RbMgInF6 (Imma) was studied in ML-r2SCAN shifted to the HSE06 gap, where its double refraction for 589 nm light equals 0.0098.